compound	space group	theory	G [GPa]
Al3 Ba8 F52 Rh7 Sc2	P-1	ML-DFT-r2SCAN	28.8
Y4Al4PdAu3	P4222	ML-DFT-r2SCAN	43.4
FeCoGaO4	Imma	ML-DFT-r2SCAN	77
Hf1 O6 Sn1 Ti1	P21/c	ML-DFT-r2SCAN	89